Neural-network predictions

When Au1 O1 Sr4 in I-42m is calculated with ML-DFT-r2SCAN, the (ρλ)_max (worst transport axis) is 47.3 ×10⁻¹⁶ Ω m².
When As1 Cu2 Mg2 in C2/m is calculated with ML-r2SCAN+rVV10, the (ρλ)_max (worst transport axis) is 31.5 ×10⁻¹⁶ Ω m².
When Ca4 In1 Si4 in C2/c is calculated with ML-DFT-r2SCAN, the (ρλ)_max (worst transport axis) is 107 ×10⁻¹⁶ Ω m².
When Au2 La3 Pt1 in Cmmm is calculated with ML-DFT-r2SCAN, the (ρλ)_max (worst transport axis) is 16.2 ×10⁻¹⁶ Ω m².